Machine-learning estimates, not calculations

{"compound": "InGaSb2(001) [zincblende (100)]/AgGaSe2(101) stack", "method": "surrogate r²SCAN+rVV10", "interface separation energy [J/m^2]": 0.64}
{"compound": "In(001)/Nb(110) stack", "method": "surrogate r²SCAN+rVV10", "interface separation energy [J/m^2]": 2.59}
{"compound": "Ti2O(01-11)/Ta3S2(010) stack", "method": "surrogate r²SCAN+rVV10", "interface separation energy [J/m^2]": 1.46}
{"compound": "Pm-3m LiTl(100) on I-42m Cu2ZnGeSe4(101)", "method": "surrogate r²SCAN+rVV10", "remark": "this method failed a lab check: work of separation", "interface separation energy [J/m^2]": 1.86}
{"compound": "MoC(10-10)/LiCoO2(0001) stack", "method": "surrogate r²SCAN+rVV10", "remark": "this method failed a lab check: work of separation", "interface separation energy [J/m^2]": 1.08}
{"compound": "TiB2(10-11)/Fe(111) stack", "method": "surrogate r²SCAN+rVV10", "interface separation energy [J/m^2]": 3.79}
{"compound": "Fd-3m MgCu2(111) on I4/mcm Ta2Ni(110)", "method": "surrogate r²SCAN+rVV10", "interface separation energy [J/m^2]": 4.42}
{"compound": "tetragonal GeO2(100)/Cu2CdGeTe4(110) stack", "method": "surrogate r²SCAN+rVV10", "interface separation energy [J/m^2]": 0.48}
{"compound": "Co2Si(101)/PtGe(101) stack", "method": "surrogate r²SCAN+rVV10", "interface separation energy [J/m^2]": 4.07}
{"compound": "P63/mmc NbSe2(0001) on Cmcm HfTe5(010)", "method": "surrogate r²SCAN+rVV10", "interface separation energy [J/m^2]": 0.23}
{"compound": "SnO2(100)/CuAlS2(101) stack", "method": "surrogate r²SCAN+rVV10", "interface separation energy [J/m^2]": 1.35}
{"compound": "NbSi2(10-10)/BeS(100) stack", "method": "surrogate r²SCAN+rVV10", "remark": "this method failed a lab check: work of separation", "interface separation energy [J/m^2]": 1.75}
{"compound": "Y2BiO2(001)/t-HfO2(100) stack", "method": "surrogate r²SCAN+rVV10", "remark": "this method failed a lab check: work of separation", "interface separation energy [J/m^2]": 1.61}
{"compound": "R-3m Ti8C5(0001) on Pm-3m TmTl(111)", "method": "surrogate r²SCAN+rVV10", "interface separation energy [J/m^2]": 2.93}
{"compound": "IrGe4(10-10)/hexagonal Co(10-10) stack", "method": "surrogate r²SCAN+rVV10", "interface separation energy [J/m^2]": 3.11}
{"compound": "VH2(111)/Si(111) stack", "method": "surrogate r²SCAN+rVV10", "remark": "this method failed a lab check: work of separation", "interface separation energy [J/m^2]": 1.88}
{"compound": "Sr(0001)/Mo3Te4(10-11) stack", "method": "surrogate r²SCAN+rVV10", "interface separation energy [J/m^2]": 1.85}
{"compound": "Cu(111) in contact with Sr-terminated orthorhombic perovskite-structured SrZrO3(010)", "method": "surrogate r²SCAN+rVV10", "remark": "this method failed a lab check: a work of adhesion's change between two substrates", "work of interfacial separation per unit area [J/m^2]": 1.17}
{"compound": "Ibam V6Si5(010) on Fm-3m Pd(111)", "method": "surrogate r²SCAN+rVV10", "interface separation energy [J/m^2]": 4.62}
{"compound": "Co2FeAl(110)/CsCl(110) stack", "method": "surrogate r²SCAN+rVV10", "remark": "this method failed a lab check: work of separation", "interface separation energy [J/m^2]": 0.41}
{"compound": "Pd(111)/Co2AlSi2(11-20) stack", "method": "surrogate r²SCAN+rVV10", "interface separation energy [J/m^2]": 4.07}
{"compound": "I41/amd CaCrO4(110) on I41/amd TbVO4(110)", "method": "surrogate r²SCAN+rVV10", "interface separation energy [J/m^2]": 1.06}
{"compound": "TiSe(10-10)/YCu5(10-10) stack", "method": "surrogate r²SCAN+rVV10", "interface separation energy [J/m^2]": 1.68}
{"compound": "CoSi(110)/InI(010) stack", "method": "surrogate r²SCAN+rVV10", "remark": "this method failed a lab check: work of separation", "interface separation energy [J/m^2]": 0.72}